Compound  Functional  Remark  Result
β-Al0.5In0.25Ga1.25O3/β-Al1.25In0.5Ga0.25O3 on β-Ga2O3(010)  an ML model of a dielectric-dependent hybrid+SOC  this method failed a lab check  VBM of β-Al₀.₅In₀.₂₅Ga₁.₂₅O₃ relative to β-Al₁.₂₅In₀.₅Ga₀.₂₅O₃ 0.24 eV
β-Ga₁.₅In₀.₅O₃/β-Ga₂O₃ heterojunction, coherently strained to (001)-oriented β-Al₁.₅In₀.₅O₃  an ML model of a dielectric-dependent hybrid+SOC  this method failed a lab check  VBM of β-In₀.₅Ga₁.₅O₃ relative to β-Ga₂O₃ 0.11 eV
Pb₀.₅Ba₀.₅HfO₃/KSb₀.₅Ta₀.₅O₃ heterojunction, coherently strained to (001)-oriented AgNbO₃  an ML model of a dielectric-dependent hybrid+SOC  this method failed a lab check  VBM of Ba₀.₅Pb₀.₅HfO₃ relative to KTa₀.₅Sb₀.₅O₃ 1.23 eV
β-Al₀.₅In₀.₂₅Ga₁.₂₅O₃/β-Al₁.₂₅In₀.₅Ga₀.₂₅O₃ heterojunction, coherently strained to (001)-oriented β-AlGaO₃  an ML model of a dielectric-dependent hybrid+SOC  this method failed a lab check  VBM of β-Al₀.₅In₀.₂₅Ga₁.₂₅O₃ relative to β-Al₁.₂₅In₀.₅Ga₀.₂₅O₃ 0.13 eV
BaSn₀.₅Zr₀.₅O₃/Sr₀.₅Ca₀.₅Hf₀.₅Sn₀.₅O₃ heterojunction, coherently strained to (001)-oriented Ba₀.₅Ca₀.₅TiO₃  an ML model of a dielectric-dependent hybrid+SOC  this method failed a lab check  VBM of BaZr₀.₅Sn₀.₅O₃ relative to Sr₀.₅Ca₀.₅Hf₀.₅Sn₀.₅O₃ 0.17 eV
β-Al1.5In0.5O3/β-Al0.75In0.25GaO3 on β-AlIn0.25Ga0.75O3(−201)  an ML model of a dielectric-dependent hybrid+SOC  this method failed a lab check  VBM of β-Al₁.₅In₀.₅O₃ relative to β-Al₀.₇₅In₀.₂₅GaO₃ -0.09 eV
β-Al0.75In0.5Ga0.75O3/β-Al1.5In0.5O3 on β-AlGaO3(001)  an ML model of a dielectric-dependent hybrid+SOC  this method failed a lab check  VBM of β-Al₀.₇₅In₀.₅Ga₀.₇₅O₃ relative to β-Al₁.₅In₀.₅O₃ 0.38 eV
β-AlGa₀.₇₅In₀.₂₅O₃/β-In₀.₅Al₁.₅O₃ heterojunction, coherently strained to (2̄01)-oriented β-Ga₂O₃  an ML model of a dielectric-dependent hybrid+SOC  this method failed a lab check  VBM of β-AlIn₀.₂₅Ga₀.₇₅O₃ relative to β-Al₁.₅In₀.₅O₃ -0.01 eV
SrTiO₃/Ag₀.₅K₀.₅NbO₃ heterojunction, coherently strained to (001)-oriented PrScO₃  an ML model of a dielectric-dependent hybrid+SOC  this method failed a lab check  VBM of SrTiO₃ relative to K₀.₅Ag₀.₅NbO₃ -0.06 eV
NaNbO₃/PbZrO₃ heterojunction, coherently strained to (001)-oriented Ba₀.₅Pb₀.₅TiO₃  an ML model of a dielectric-dependent hybrid+SOC  this method failed a lab check  VBM of NaNbO₃ relative to PbZrO₃ -0.78 eV
β-Al1.5In0.25Ga0.25O3/β-In0.5Ga1.5O3 on β-Al0.5In0.25Ga1.25O3(010)  an ML model of a dielectric-dependent hybrid+SOC  this method failed a lab check  VBM of β-Al₁.₅In₀.₂₅Ga₀.₂₅O₃ relative to β-In₀.₅Ga₁.₅O₃ -0.23 eV
β-In₀.₅Al₁.₅O₃/β-Ga₀.₅Al₁.₅O₃ heterojunction, coherently strained to (2̄01)-oriented β-Ga₂O₃  an ML model of a dielectric-dependent hybrid+SOC  this method failed a lab check  VBM of β-Al₁.₅In₀.₅O₃ relative to β-Al₁.₅Ga₀.₅O₃ 0.32 eV